BaBi4Ti4O15 in P1, No. 1 by ML-r²SCAN (remark: without LO-TO splitting) => highest phonon wavenumber at q = 0 (without LO–TO splitting) 833 1/cm
BiGaO3/NaSbO3 heterostructure, coherently strained to (001)-oriented KTa0.5Nb0.5O3 by an ML model of a dielectric-dependent hybrid with spin–orbit coupling (remark: this method failed a lab check) => valence band discontinuity ΔEv (positive if higher in BiGaO3) 1.45 eV
Cs3UNp2S6 in C2/m by ML-r2SCAN+rVV10 => Drude plasma frequency 0.56 eV
GePo2 in I-42d, No. 122, Po(i) defect by ML-r2SCAN with HSE06 band edges (remark: further charges may be stable) => (1+/0) level relative to the valence band maximum 0.28 eV
C4H7CdIN2OS2 in P2_1/c, No. 14 by ML-r2SCAN+rVV10 => estimated Eg 3.72 eV
β-Al0.75Ga1.25O3/β-AlGaO3 heterostructure, coherently strained to (001)-oriented β-Al0.75In0.5Ga0.75O3 by an ML model of a dielectric-dependent hybrid with spin–orbit coupling (remark: this method failed a lab check) => conduction band discontinuity ΔEc (positive if higher in β-AlGaO3) 0.26 eV
Sc4BeS2 in R-3m, No. 166, (0001)-oriented surface by an ML model of the study of adsorption in HSE06 (starting from r2SCAN's structures) => ΔE_H* (HSE06) -1.36 eV
HfSiO4 with a crystalline Zr metal gate by ML-r²SCAN (remark: a learned potential made the glass) => work of separation W_sep without relaxation 3.08 J m⁻²
LaOs2/GaN (10-10) stack by ML-r2SCAN with HSE06 band edges (remark: this method failed a lab check) => Schottky barrier to the conduction band 1.12 eV
PbTiO3/SrHf0.75Sn0.25O3 heterostructure, coherently strained to (001)-oriented La0.5Bi0.5LuO3 by an ML model of a dielectric-dependent hybrid with spin–orbit coupling (remark: this method failed a lab check) => valence band discontinuity ΔEv (positive if higher in PbTiO3) 1.54 eV
a-As–Sb–Te–Se (20 at.% As, 21 at.% Sb, 32 at.% Te and 27 at.% Se) by ML-r2SCAN+D3 (remark: a learned potential made the glass) => formation energy per atom -0.01 eV atom⁻¹
Y5IrIn4 in P4/mmm, No. 123 by ML-r²SCAN => modulus of rigidity (G) 28.7 GPa
CaRh2SiAs in Cmcm, No. 63 by ML-r²SCAN => estimated Eg 0.00 eV
RbCu3Sc2Te5 in P3, No. 143 by ML-r2SCAN and r2SCAN+rVV10 => electronic dielectric constant 10.8
RuSb4 in C2/m by ML-r²SCAN => modulus of rigidity (G) 54 GPa
CaLu8O14 in Pbam, No. 55 by ML-r²SCAN => E_f -3.60 eV atom⁻¹
ScTa2O6 in P-1 by ML-r²SCAN => E_f -3.23 eV atom⁻¹
CsLiMgH4 in I4/mmm, No. 139 by ML-r²SCAN => estimated Eg 3.40 eV
Al0.375Ga0.625As/Al0.1875Ga0.8125As0.625P0.375 heterostructure, coherently strained to (001)-oriented In0.125Al0.875As by ML-HSE06 with spin–orbit coupling (remark: this method failed a lab check) => conduction band discontinuity ΔEc (positive if higher in Al0.1875Ga0.8125As0.625P0.375) -0.02 eV
LiTl3Pu2S6 in C2/m by ML-r2SCAN+rVV10 => bulk modulus 40.8 GPa
SnBi8Se in I4, No. 79 by ML-HSE06 => estimated Eg 0.00 eV
amorphous silicon magnesium oxide (Mg/(Si+Mg) = 0.1) by an ML model of a learned potential => density 2.23 g cm⁻³
Na3Gd2Fe2AgO8 in P1, at 300 K by ML-r2SCAN+U => lattice thermal conductivity κl in the absence of isotopic disorder 1.98 W/m·K
Rb20NpU3O20 in P2/c, No. 13 by ML-r2SCAN+U => bulk modulus 35.9 GPa
Ga2S3 in Cc, No. 9, S(Ga) defect by ML-HSE06 (remark: further charges may be stable) => (1+/0) level relative to the valence band maximum 0.62 eV
AuSn/CdS (000-1) stack by ML-r²SCAN => interfacial energy 0.50 J m⁻²
Ti3Fe4Ag in P4/mmm by ML-r²SCAN => Drude plasma frequency 3.90 eV
amorphous SiO2/HfO2 stack with an oxide layer whose cations are 75% strontium and 25% dysprosium by ML-r²SCAN (remark: a learned potential made the glass; this method failed a lab check; the HfO2 is largely crystalline) => Vt shift -1.004 V
CaNiMg30O32 in P4/mmm, No. 123 by ML-r²SCAN (remark: without LO-TO splitting) => highest phonon wavenumber at q = 0 (without LO–TO splitting) 641 1/cm
KNO3 (11-20)/Se (10-10) junction by ML-r2SCAN+rVV10 (remark: this method failed a lab check) => ideal work of separation (W_sep) 0.21 J m⁻²
Pd (111)/CuBr (110) junction by ML-r2SCAN+rVV10 (remark: this method failed a lab check) => ideal work of separation (W_sep) 1.43 J m⁻²
pyrochlore Nd2Sn2O7, temperature: 300 by ML-r2SCAN+rVV10 => lattice contribution to the thermal conductivity at 300 K (directional average, single isotope per element, r2SCAN + BTE) 6.1 W/m·K